ML estimates.

When cubic Laves phase YRh2(111) on monoclinic Ta2O5(100) is calculated with ML-r²SCAN+rVV10 (remark: this method failed a lab check), the ideal work of separation is 2.32 J m-2.
When KCa3FeO5 (No. 119) is calculated with ML-DFT (PBEsol), the estimated energy band gap is 1.20 eV.
We ran ML-r²SCAN+rVV10 with HSE06 band edges on rhombohedral In5Cl9(10-11) on a B3 BeTe(110) substrate and found that its valence band offset of In5Cl9 with respect to BeTe is -2.29 eV.
We ran ML-r²SCAN+rVV10 on bilayer CrSiTe3 (remark: this method failed a lab check) and found that its W_sep is 0.274 J m-2.
We ran ML-r²SCAN+rVV10 with HSE06 band edges on the HfS2 monolayer/Rh(111) interface (remark: this method failed a lab check) and found that its n-type Schottky barrier height is 0.55 eV.
When a Zr(0001)/Ti-terminated tetragonal perovskite-structured PbTiO3(100) stack is calculated with ML-r²SCAN+rVV10 (remark: this method failed a lab check), the ideal work of separation is 2.94 J m-2.
We ran ML-HSE06 + SOC on Zn0.4375Cd0.5625Se/Hg0.375Zn0.125Cd0.5S0.5Se0.5 on InP(001) (remark: this method failed a lab check) and found that its conduction band offset of Hg0.375Zn0.125Cd0.5S0.5Se0.5 with respect to Zn0.4375Cd0.5625Se is -0.63 eV.
We ran ML-r²SCAN+rVV10 on non-crystalline La–B–O–N (26.8 at.% La, 18.6 at.% B, 27.9 at.% O and 26.8 at.% N) (remark: a learned potential made the glass) and found that its Young's modulus is 73 GPa.
When Ga2B6S8O3 (C2/m) is calculated with ML-r²SCAN+rVV10, the ΔHf is -1.14 eV/atom.
When non-crystalline GeSiSe (atomic ratio Ge:Si:Se = 8:12:80) is calculated with ML-r²SCAN+D3 (remark: a learned potential made the glass), the estimated energy gap excluding band tails is 1.83 eV.
We ran ML-r2SCAN meta-GGA on the BaMg5Hg2 (123) surface (No. 71) and found that its γ_surf is 0.67 J m-2.
When amorphous Si57La33Al10 oxide is calculated with an ML model of a learned potential, the mass density (ρ) is 3.78 g/cm³.
When hexagonal NbB2(11-20)/rhombohedral CdCl2(0001) is calculated with ML-r²SCAN+rVV10 with HSE06 band edges (remark: this method failed a lab check), the n-type Schottky barrier height is 0.25 eV.
When amorphous Ge35Sb32Al16Se17 is calculated with ML-r²SCAN with HSE06's shift (remark: a learned potential made the glass; this method failed a lab check), the estimated band gap energy by the Tauc method is 0.59 eV.
When KHgSnF5 (Pnnm) is calculated with ML-r²SCAN+U+rVV10, the ΔHf is -2.38 eV/atom.
We ran ML-r2SCAN meta-GGA on BaZnTh2N4 (No. 63) and found that its me* is 0.73 m0.
We ran ML-r2SCAN meta-GGA on Y2HfO5 (No. 62) and found that its clamped-ion permittivity ε∞ computed with the r2SCAN functional is 4.18.
We ran ML-r²SCAN+rVV10 on the RhPS4 (103) surface (No. 2) and found that its γ_surf is 0.24 J m-2.
We ran ML-r2SCAN meta-GGA on Sr2Bi2Te2S3 (No. 12) and found that its static εr is 38.0.
When ScSb24As7S48 (No. 8) (temperature: 300) is calculated with ML-r²SCAN+rVV10, the mean κ_lat at 300 K with no phonon–isotope scattering (r2SCAN phonon BTE) is 0.82 W m⁻¹ K⁻¹.
When amorphous Si66Al34 oxynitride with 26% N is calculated with ML-r²SCAN with HSE06's shift (remark: a learned potential made the glass; this method failed a lab check), the estimated band gap energy by the Tauc method is 5.65 eV.
We ran ML-HSE06 hybrid DFT on the Cd2HgAu6F24 (1-11) surface (No. 2) (from the bulk band edges) and found that its ionization energy is 10.17 eV.
When cubic pyrochlore Ca2Ta2O7(100) on an orthorhombic AlInN2(100) [wurtzite (11-20)] substrate is calculated with ML-r²SCAN+rVV10 with HSE06 band edges, the valence band offset of Ca2Ta2O7 with respect to AlInN2 is 0.10 eV.
We ran ML-r2SCAN meta-GGA on La2Al3PS10 (No. 1) (at 300 kelvin) and found that its isotopically pure lattice thermal conductivity is 1.39 W m⁻¹ K⁻¹.